Machine-learning estimates, not calculations

Crystal & Theory & Remark & Work of separation [J/m²] \\
\hline
trigonal Ti$_{2}$O(0001) grown on rhombohedral InSe(0001) & ML-estimated r²SCAN+rVV10 & this method failed a lab check: work of separation & 2.34 \\
cubic NaCl(100) grown on scheelite-type SrZnF$_{4}$(001) & ML-estimated r²SCAN+rVV10 & - & 0.66 \\
fcc Al(110) grown on perovskite CaSnO$_{3}$(010) & ML-estimated r²SCAN+rVV10 & this method failed a lab check: work of separation & 2.32 \\
Ru(0001)/IrO$_{2}$(100) & ML-estimated r²SCAN+rVV10 & this method has passed no lab check, and failed one on pairs that react & 3.38 \\
TiN(001)/N-ended Ti$_{3}$AlN(111) & ML-estimated r²SCAN+rVV10 & this method has passed no lab check, and failed one on pairs that react & 2.14 \\
orthorhombic LaAsTe(101) grown on cubic C(111) & ML-estimated r²SCAN+rVV10 & - & 1.68 \\
cubic ErSb(100) grown on zircon-type YVO$_{4}$(110) & ML-estimated r²SCAN+rVV10 & this method failed a lab check: work of separation & 0.82 \\
Fd-3m SrPd2(100) on Pm-3m SrTl(100) & ML-estimated r²SCAN+rVV10 & - & 2.13 \\
tetragonal Ta$_{3}$B$_{2}$(110) grown on rhombohedral Y$_{2}$C(0001) & ML-estimated r²SCAN+rVV10 & - & 3.25 \\
R-3m Ba3V2O8(01-12) on R3m BaTiO3(11-20) & ML-estimated r²SCAN+rVV10 & - & 1.13 \\